Task: estimate the ML-r2SCAN+rVV10 result for B0.5Ge0.31Si0.19Ox glass (remark: a learned potential made the glass).
Answer: ΔEf -2.34 eV/atom

Q: What does ML-r2SCAN give for Au3 Li1 O4 (space group Pm-3n)?
A: The shear modulus μ is 29.0 GPa.